formula  space group  functional  resistivity times mean free path along worst axis [×10⁻¹⁶ Ω m²]
Sr8IrPd2  C2/m  ML-r2SCAN+rVV10  49.6
tetragonal Ta<sub>2</sub>CuGa  #123  ML-r²SCAN  16.4
tetragonal TaAu<sub>5</sub>Al<sub>2</sub>  #139  ML-r²SCAN  21.3
rhombohedral Sr<sub>2</sub>Ag<sub>6</sub>Al<sub>3</sub>  #167  ML-r²SCAN  30.9